According to ML-r²SCAN, Ca1 Ge1 O6 Ru1 [P-1, No. 2] has a mean lattice thermal conductivity with one isotope of each element at 300 K by the Boltzmann equation in r2SCAN of 5.3 W/(m K).
According to ML-r2SCAN+rVV10 with HSE06 band edges, monolayer SnO on Ni(111) (remark: this method failed a lab check) has an electron barrier of 1.67 eV.
At the ML-r2SCAN+rVV10 level, BaWO₄(001) with a Sb(0001) overlayer (remark: this method failed a lab check) shows a work of separation of 0.27 J/m².
At the ML-r²SCAN level, Al5 Cu22 In7 Ni2 Sr7 [Pm, No. 6] shows an estimated band gap of 0.00 eV.
According to an ML model of a learned potential, MgO–SiO₂–SrO glass (45 mol% MgO, 37 mol% SiO₂, 18 mol% SrO) has a density of 3.13 g/cm³.
According to ML-r²SCAN, In2 Pd3 [Fdd2, No. 43] has a formation energy of -0.50 eV/atom.
According to an ML model of a dielectric-dependent hybrid+SOC, the interface of β-Al₀.₂₅In₀.₂₅Ga₁.₅O₃ with β-Ga₁.₂₅Al₀.₇₅O₃, coherently strained to (010)-oriented β-Al₁.₂₅Ga₀.₇₅O₃ (remark: this method failed a lab check) has an electron barrier from the first layer into the second of 0.91 eV.
According to ML-r2SCAN+rVV10, the Na₂Sn(OH)₆ homobilayer (remark: this method failed a lab check) has a work of separation of 0.434 J/m².
At the ML-r²SCAN level, P₂O₅–Al₂O₃ glass (72 mol% P₂O₅, 28 mol% Al₂O₃) (remark: a learned potential made the glass) shows a static dielectric constant of 4.53.
At the ML-r2SCAN+U+rVV10 level, the (111) surface plane of Co2 O5 P1 [C2/c, No. 15] shows a surface energy of 1.37 J/m2.
At the ML-r2SCAN+rVV10 level, NaTaO₃(001) with a NiAl(110) overlayer (remark: this method failed a lab check) shows a work of separation of 1.01 J/m².
At the ML-r2SCAN+rVV10 level, the As_Ge + Ge_As antisite pair in As4 Ge1 [R-3m, No. 166] (charge: 0) shows an energy to exchange two nearby atoms of 0.21 eV.
According to ML-r2SCAN+rVV10 with HSE06 band edges, the CoSi₂(111)–WS₂ monolayer interface (remark: this method failed a lab check) has an electron barrier of 1.32 eV.
According to ML-HSE06, C₇H₆K₃At₃O₄PbS₃ [P2₁/m, No. 11] has an estimated band gap of 3.03 eV.
According to ML-r2SCAN+U, As7 Cr1 Cu20 O40 [P1, No. 1] (remark: without LO-TO splitting) has a highest zone-center phonon frequency of 880 cm-1.
At the ML-r2SCAN and r2SCAN+rVV10 level, ordered Mg₀.₈Hg₀.₂S [C2/m, No. 12] shows a static dielectric constant of 20.3.